Al3RhGa (Fmmm) | ML-r2SCAN | ε$_2$^inter(0.75 eV): 45.1
Ag$_3$CB (Imma, no. 74) | ML-r2SCAN | ε$_2$^inter(0.75 eV): 24.0
La$_3$Mg$_2$Zn$_7$ (R-3m, no. 166) | ML-r2SCAN | ε$_2$^inter(0.75 eV): 64
La$_4$RuGe$_8$ (Pmm2, no. 25) | ML-r2SCAN | ε$_2$^inter(0.75 eV): 41.6
U$_3$Co$_{20}$Si$_6$ (Fm-3m, no. 225) | ML-r2SCAN | ε$_2$^inter(0.75 eV): 53
Sc$_4$AuZnGa$_2$ (R-3m, no. 166) | ML-r2SCAN | ε$_2$^inter(0.75 eV): 18.7
LaGe2Mg3Ir2Pd (Amm2) | ML-r2SCAN | ε$_2$^inter(0.75 eV): 40.2
Ba$_2$PC$_2$ (I4/mmm, no. 139) | ML-r2SCAN | ε$_2$^inter(0.75 eV): 3.96
Cu$_2$Mg$_5$Au$_5$ (C2/m, no. 12) | ML-r2SCAN | ε$_2$^inter(0.75 eV): 57
ScMn$_6$Fe$_6$Ge$_2$Pt$_2$ (Pm, no. 6) | ML-r2SCAN | ε$_2$^inter(0.75 eV): 49.1
Y$_2$Zn$_2$Al (Cmmm, no. 65) | ML-r2SCAN | ε$_2$^inter(0.75 eV): 33.4
CaPtZn4 (P-6m2) | ML-r2SCAN | ε$_2$^inter(0.75 eV): 53
Pt$_3$Au$_2$In$_8$ (Cmmm, no. 65) | ML-r2SCAN | ε$_2$^inter(0.75 eV): 53
Ni$_5$AsTe$_2$ (I4/mmm, no. 139) | ML-r²SCAN+rVV10 | ε$_2$^inter(0.75 eV): 31.8
Ba$_2$Ag$_4$GeBi$_3$ (P-4m2, no. 115) | ML-r2SCAN | ε$_2$^inter(0.75 eV): 33.7
MgRh$_3$Sn$_2$ (Cmmm, no. 65) | ML-r2SCAN | ε$_2$^inter(0.75 eV): 25.4
NbPd$_6$Cu (P4/mmm, no. 123) | ML-r2SCAN | ε$_2$^inter(0.75 eV): 32.0
Eu$_3$Ti (P6$_3$/mmc, no. 194) | ML-r2SCAN | ε$_2$^inter(0.75 eV): 37.1
La$_2$PdPt$_3$Ge$_4$ (P-4m2, no. 115) | ML-r2SCAN | ε$_2$^inter(0.75 eV): 41.4
Pt$_6$NiTe$_2$ (P-62m, no. 189) | ML-r2SCAN | ε$_2$^inter(0.75 eV): 51
Rh4CuGa3 (Pmmm) | ML-r2SCAN | ε$_2$^inter(0.75 eV): 28.3
WMnNiB$_2$ (Imm2, no. 44) | ML-r2SCAN | ε$_2$^inter(0.75 eV): 45.8
Mg3Zn2Pd4 (C2/m) | ML-r2SCAN | ε$_2$^inter(0.75 eV): 38.3
Ca3Ta3MoN8 (R-3m) | ML-r2SCAN | ε$_2$^inter(0.75 eV): 7.2
Mg5Al12Cr6Ga4Rh2 (I4/mmm) | ML-r2SCAN | ε$_2$^inter(0.75 eV): 41.5
NbMn2Co4Al (P4/mmm) | ML-r2SCAN | ε$_2$^inter(0.75 eV): 28.2
Nb7Re (I4/mmm) | ML-r2SCAN | ε$_2$^inter(0.75 eV): 30.0
HfPd$_2$Rh$_2$ (C2/c, no. 15) | ML-r2SCAN | ε$_2$^inter(0.75 eV): 69
ScRh$_4$P$_6$ (I-42m, no. 121) | ML-r2SCAN | ε$_2$^inter(0.75 eV): 15.9
Ca$_2$MgPt$_4$Ga$_3$ (P-4m2, no. 115) | ML-r2SCAN | ε$_2$^inter(0.75 eV): 57
Th$_2$WMoN$_6$ (P2$_1$/c, no. 14) | ML-r2SCAN | ε$_2$^inter(0.75 eV): 15.3
Li$_{10}$In$_2$Ag$_2$Pd$_{10}$Pt (R-3, no. 148) | ML-r2SCAN | ε$_2$^inter(0.75 eV): 39.6